Estimated by a model fitted to DFT

According to surrogate r2SCAN+rVV10, tetragonal Ta2Si (101) on orthorhombic PbBr2 (001) (remark: this method failed a lab check: work of separation) has a separation work of 1.25 J/m².
At the surrogate r2SCAN+rVV10 level, Pm-3m LaMg(110) on I4/m Hf5Te4(110) shows a separation work of 1.32 J/m².
At the surrogate r2SCAN+rVV10 level, Fm-3m Ir(100) on F-43m ScAuSn(110) (remark: this method failed a lab check: work of separation) shows a separation work of 4.27 J/m².
At the surrogate r2SCAN+rVV10 level, Ni(111) on Zr-ended SrZrO3(101) (orthorhombic perovskite structure) (remark: this method failed a lab check: a work of adhesion's change between two substrates) shows an ideal work of separation (W_sep) of 1.6 J/m².